Estimated by a model fitted to DFT

Crystal, Theory, Remark, Work of separation per unit area [J/m2]
hexagonal MnSb(10-10)/cubic Al(100) stack, estimated r2SCAN+rVV10, -, 1.56
cubic Cu(100)/orthorhombic CoGe2(111) stack, estimated r2SCAN+rVV10, -, 2.52
cubic PdAs2(111)/hexagonal MoS2(0001) stack, estimated r2SCAN+rVV10, this method failed a lab check: work of separation, 0.81
I4/mcm Pt3Ge(112) on Pm-3m Ba3SnO(110), estimated r2SCAN+rVV10, -, 2.52